At the ML-DD-RSH-CAM level, a V_{Sb} center in ZnMg2Sb2 (space group P3m1, No. 156) (remark: further charges may be stable) shows an ε(+1/0) − E_v of 0.44 eV.
According to ML-DD-RSH-CAM, a C_{i} center in C14H12O10Pb2S2 (space group P21/c, No. 14) (remark: further charges may be stable) has an ε(+1/0) − E_v of 2.37 eV.
According to ML-PBE0, a Si_{B} center in BN (space group P63/mmc, No. 194) (remark: further charges may be stable) has an ε(+1/0) − E_v of 3.28 eV.
At the ML-r2SCAN with HSE06 band edges level, a Pr_{i} center in PrPSe4 (space group I41/acd, No. 142) (remark: further charges may be stable; 4f levels left out) shows an ε(+1/0) − E_v of 1.95 eV.
According to ML-HSE06, a F_{S} center in As2Te2S (space group R-3m, No. 166) (remark: further charges may be stable) has an ε(+1/0) − E_v of 0.85 eV.
At the ML-HSE06 level, a Cl_{O} center in ZnCd2O3 (space group Imm2, No. 44) (remark: further charges may be stable) shows an ε(+1/0) − E_v of 1.22 eV.
At the ML-HSE06 level, a Te_{Mg} center in ZnMg3Se4 (space group P-43m, No. 215) (remark: further charges may be stable) shows an ε(+1/0) − E_v of 1.19 eV.
At the ML-r2SCAN with HSE06 band edges level, Nb on Na's site in NaBaUN3 (space group C2/c) (remark: further charges may be stable) shows an ε(+1/0) − E_v of 2.05 eV.
According to ML-HSE06, F on S's site in W3MoSe4S4 (space group P3m1) (remark: further charges may be stable) has an ε(+1/0) − E_v of 0.47 eV.
At the ML-DD-RSH-CAM level, a Si_{Al} center in AlZnAsS (space group R3m, No. 160) (remark: further charges may be stable) shows an ε(+1/0) − E_v of 2.58 eV.
At the ML-r2SCAN+rVV10 with HSE06 band edges level, S on Se's site in AgBSe3 (space group P21/c) (remark: further charges may be stable) shows an ε(+1/0) − E_v of 0.01 eV.
According to ML-DD-RSH-CAM, O vacancy in Sr3CuO4 (space group Cmmm) (remark: further charges may be stable) has an ε(+1/0) − E_v of 2.82 eV.
At the ML-r2SCAN with HSE06 band edges level, a V_{N} center in Fe2ZnGeN4 (space group I-42m, No. 121) (remark: further charges may be stable) shows an ε(+1/0) − E_v of 1.74 eV.
At the ML-r2SCAN with HSE06 band edges level, a Zr_{Sc} center in Ac7ScN8 (space group Cm, No. 8) (remark: further charges may be stable) shows an ε(+1/0) − E_v of 1.28 eV.
According to ML-r2SCAN+rVV10 with HSE06 band edges, As on Cr's site in CrO3 (space group Ama2) (remark: further charges may be stable) has an ε(+1/0) − E_v of 1.60 eV.
According to ML-r2SCAN+rVV10 with HSE06 band edges, an Al_{Zn} center in ZnCdMg2Se4 (space group I-42m, No. 121) (remark: further charges may be stable) has an ε(+1/0) − E_v of 2.69 eV.
At the ML-DD-RSH-CAM level, a Cu_{i} center in Cu3PSe3Te (space group Cm, No. 8) (remark: further charges may be stable) shows an ε(+1/0) − E_v of 0.83 eV.
According to ML-HSE06, a Cu_{As} center in Cu5LiAs2S8 (space group Pm, No. 6) (remark: further charges may be stable) has an ε(+1/0) − E_v of 0.02 eV.
At the ML-r2SCAN with HSE06 band edges level, Bi on O's site in KSrPO4 (space group Pnma) (remark: further charges may be stable) shows an ε(+1/0) − E_v of 3.24 eV.
At the ML-HSE06 level, a H_{i} center in SnBaS3 (space group Pnma, No. 62) (remark: further charges may be stable) shows an ε(+1/0) − E_v of 1.67 eV.
At the ML-r2SCAN with HSE06 band edges level, a V_{In} center in In3AsO7 (space group C2221, No. 20) (remark: further charges may be stable) shows an ε(+1/0) − E_v of 1.13 eV.
At the ML-r2SCAN with HSE06 band edges level, a W_{Nb} center in Nb2HfAs2S8 (space group C222, No. 21) (remark: further charges may be stable) shows an ε(+1/0) − E_v of 0.81 eV.
At the ML-DD-RSH-CAM level, a Ti_{Ge} center in SrGeTi3O9 (space group P-6c2, No. 188) (remark: further charges may be stable) shows an ε(+1/0) − E_v of 1.42 eV.
At the ML-r2SCAN+rVV10 with HSE06 band edges level, Si on B's site in BPS4 (space group I222) (remark: further charges may be stable) shows an ε(+1/0) − E_v of 2.14 eV.